Estimated by a model fitted to DFT

{"compound": "cubic RuS₂ (100)/tetragonal NdOCl (001) interface", "method": "ML-estimated r²SCAN+rVV10", "work of separation [J/m2]": 0.94}
{"compound": "cubic HfMo₂ (100)/hexagonal Ti₅Si₃ (0001) interface", "method": "ML-estimated r²SCAN+rVV10", "work of separation [J/m2]": 4.54}
{"compound": "cubic Cu (110)/cubic ThRh₃ (111) interface", "method": "ML-estimated r²SCAN+rVV10", "work of separation [J/m2]": 3.37}
{"compound": "cubic MgPd (110)/cubic SrTl (100) interface", "method": "ML-estimated r²SCAN+rVV10", "work of separation [J/m2]": 1.74}
{"compound": "TaN (11-20) [P-62m]/tetragonal CuAlSe₂ (101) interface", "method": "ML-estimated r²SCAN+rVV10", "remark": "this method failed a lab check: work of separation", "work of separation [J/m2]": 0.9}
{"compound": "I4/mcm CuAl2(211) on P4/mbm Nb3Si2(111)", "method": "ML-estimated r²SCAN+rVV10", "work of separation [J/m2]": 3.49}
{"compound": "Ag (111)/rutile-type MgF₂ (101) stack", "method": "ML-estimated r²SCAN+rVV10", "remark": "this method failed a lab check: a work of adhesion's change between two substrates", "work of separation [J/m2]": 0.42}
{"compound": "hexagonal CuI (11-20)/rhombohedral SbI₃ (10-11) interface", "method": "ML-estimated r²SCAN+rVV10", "work of separation [J/m2]": 0.2}
{"compound": "Cu (001)/orthorhombic perovskite-type LaInO₃ (010) stack", "method": "ML-estimated r²SCAN+rVV10", "remark": "this method failed a lab check: a work of adhesion's change between two substrates", "work of separation [J/m2]": 2.13}
{"compound": "tetragonal TaNi₂ (110)/cubic PrB₆ (111) interface", "method": "ML-estimated r²SCAN+rVV10", "work of separation [J/m2]": 3.14}
{"compound": "trigonal Ag₂F (01-11)/tetragonal Nb₃Si₂ (111) interface", "method": "ML-estimated r²SCAN+rVV10", "work of separation [J/m2]": 2.61}
{"compound": "monoclinic As₂Se₃ (010)/tetragonal CdSnAs₂ (110) interface", "method": "ML-estimated r²SCAN+rVV10", "work of separation [J/m2]": 0.37}
{"compound": "hexagonal GaS (0001)/cubic CsBr (100) interface", "method": "ML-estimated r²SCAN+rVV10", "work of separation [J/m2]": 0.15}
{"compound": "cubic BaSnO₃ (110)/cubic GaSb (110) interface", "method": "ML-estimated r²SCAN+rVV10", "work of separation [J/m2]": 1.37}
{"compound": "cubic LuIr₂ (110)/orthorhombic Ru₂Si (010) interface", "method": "ML-estimated r²SCAN+rVV10", "work of separation [J/m2]": 4.57}
{"compound": "cubic VRh₃ (111)/cubic PbTe (100) interface", "method": "ML-estimated r²SCAN+rVV10", "remark": "this method failed a lab check: work of separation", "work of separation [J/m2]": 2.12}
{"compound": "P63/mmc Dy(0001) on R-3m SmSI(0001)", "method": "ML-estimated r²SCAN+rVV10", "remark": "this method failed a lab check: work of separation", "work of separation [J/m2]": 0.87}
{"compound": "cubic Pd₃Sn (100)/cubic SrHg (110) interface", "method": "ML-estimated r²SCAN+rVV10", "work of separation [J/m2]": 2.7}
{"compound": "rhombohedral Y₂C (10-14)/tetragonal TaP (001) interface", "method": "ML-estimated r²SCAN+rVV10", "work of separation [J/m2]": 3.32}
{"compound": "cubic BAs (100)/tetragonal PbBrF (001) interface", "method": "ML-estimated r²SCAN+rVV10", "work of separation [J/m2]": 0.29}
{"compound": "cubic HfB₁₂ (111)/rhombohedral Te₄O₉ (0001) interface", "method": "ML-estimated r²SCAN+rVV10", "remark": "this method failed a lab check: work of separation", "work of separation [J/m2]": 2.31}
{"compound": "cubic BaSe (100)/cubic Na₂Se (110) interface", "method": "ML-estimated r²SCAN+rVV10", "work of separation [J/m2]": 0.64}
{"compound": "cubic YZn (100)/orthorhombic Ni₂Si (100) interface", "method": "ML-estimated r²SCAN+rVV10", "work of separation [J/m2]": 4.01}
{"compound": "hexagonal WC (10-10)/hexagonal Zr (10-11) interface", "method": "ML-estimated r²SCAN+rVV10", "work of separation [J/m2]": 5.25}